Surrogate-model predictions for possibly hypothetical materials (not simulated directly):

hexagonal WC (10-10)/hexagonal BeO (10-10) interface by ML-r2SCAN+rVV10 with HSE06 band edges (remark: this method failed a lab check) → electron barrier 5.58 eV
Bi6ZrAs2Se8(10-14) surface (P-3m1), from the bulk band edges by ML-r2SCAN+rVV10 → ionization potential 4.83 eV
BeAl2Te4 (Amm2) by ML-r2SCAN+rVV10 → shear modulus 20.6 GPa
hexagonal NbAu2 (10-10)/cubic Si (111) stack by ML-r2SCAN+rVV10 (remark: this method failed a lab check) → work of separation 3.69 J/m²
Sc2Tl2TePbS7 (C2/m), Sc vacancy, in the growth that favours it most by ML-r2SCAN+rVV10 with HSE06 band edges (remark: further charges may be stable) → formation energy with Fermi level in mid gap 1.07 eV
PdCu on O-terminated diamond(110) by ML-r²SCAN → interface energy 2.43 J/m²
crystalline PtTa deposited on a-ZrO2, with 2 interfacial O atoms per nm² by ML-r²SCAN (remark: a learned potential made the glass; this method failed a lab check) → effective work function 4.14 eV
cubic HgF2 (100)/rhombohedral TiNb3O6 (11-20) stack by ML-r2SCAN+rVV10 (remark: this method failed a lab check) → work of separation 2.47 J/m²